Compound & Symmetry & Case & Functional & Defect formation energy [eV] \\
\hline
IrNi$_2$Rh$_2$ & R3m, rhombohedral & neutral Ni vacancy defect (v$_{Ni}$), Ni-rich & ML-DFT-r2SCAN & 1.50 \\
Ba$_4$O$_{16}$Sn$_{11}$Zn & Pm, monoclinic & neutral Sn vacancy defect (v$_{Sn}$), Sn-rich & ML-DFT-r2SCAN & 2.41 \\
CGaHf$_3$ & I4$_1$/amd, tetragonal & neutral Ga vacancy defect (v$_{Ga}$), Ga-rich & ML-DFT-r2SCAN & 3.47 \\
CrN$_2$Ta$_3$ & Cmcm, orthorhombic & neutral N vacancy defect (v$_{N}$), N-rich & ML-DFT-r2SCAN & 2.77 \\